Compound & Theory & Remark & Work of separation W_sep without relaxation [J/m^2] \\
\hline
a-SiO2–crystalline Ti interface & ML-r2SCAN & a learned potential made the glass & 3.62 \\
a-Al2O3–crystalline Ti3AlN4 interface & ML-r2SCAN & a learned potential made the glass & 1.45 \\
a-HfSiO4–Hf3Fe interface & ML-r2SCAN & a learned potential made the glass & 2.79 \\
a-ZrO2–crystalline MoNbC2 interface, with 2 O/nm² at the interface & ML-r2SCAN & a learned potential made the glass & 3.22 \\
a-HfSiO4–Co3Cr interface, with 2 O/nm² at the interface & ML-r2SCAN & a learned potential made the glass & 1.40 \\
a-Al2O3–Sn3Tc interface, with 2 O/nm² at the interface & ML-r2SCAN & a learned potential made the glass & 1.12 \\
a-ZrO2–CoZn interface, with 7 O/nm² at the interface & ML-r2SCAN & a learned potential made the glass & 2.90 \\
RuZr on amorphous Al2O3 with 7 O/nm² between them & ML-r2SCAN & a learned potential made the glass & 2.84 \\